# Predictions of a model fitted to DFT for known or invented materials

Rb2WO4 in C2/m, #12 was studied in ML-r2SCAN meta-GGA, where its static permittivity equals 6.02.
Within ML-r2SCAN meta-GGA, ScSb3O9 in P-4m2 is found to have a static permittivity of 11.8.
Within ML-r²SCAN and r²SCAN+rVV10, InSn2BrCl4 in I4/mcm, #140 is found to have a static permittivity of 56.8.
Within ML-r²SCAN+U and HSE06, CuPO4·H2O in C2/c, #15 is found to have a static permittivity of 6.43.
Ca6Co(FeN2)2N3 in P2_12_12, #18 was studied in ML-r²SCAN and PBEsol+U, where its static permittivity equals 19.2.
Within ML-PBEsol+U, Cd2RuO4 in Pbca is found to have a static permittivity of 18.5.
Within ML-r2SCAN meta-GGA, TiTa(PO4)3 in P4_1, #76 is found to have a static permittivity of 12.2.
Within ML-r2SCAN meta-GGA, Na2USnTe4 in P-1, #2 is found to have a static permittivity of 29.4.
CaAlCrO4 in P-1, #2 was studied in ML-r²SCAN0, where its static permittivity equals 9.4.
α-Ag3VO4 was studied in ML-r2SCAN meta-GGA, where its static permittivity equals 10.3.
Within ML-r2SCAN meta-GGA, H6PbO5 in C2/m, #12 is found to have a static permittivity of 8.5.
ZnMg2N2 in R-3m, #166 was studied in ML-r2SCAN meta-GGA, where its static permittivity equals 10.2.
Within ML-r2SCAN meta-GGA, Zn5(BO3)3F in C2/m, #12 is found to have a static permittivity of 8.7.
Within ML-r²SCAN+U+rVV10 and HSE06, Cs2MnBr4 in Pnma, #62 is found to have a static permittivity of 6.52.
AgCd2GaS4 in I-42m was studied in ML-r²SCAN and r²SCAN+rVV10, where its static permittivity equals 8.9.
Within ML-r²SCAN and PBEsol, La3TaO7 in P-1, #2 is found to have a static permittivity of 34.0.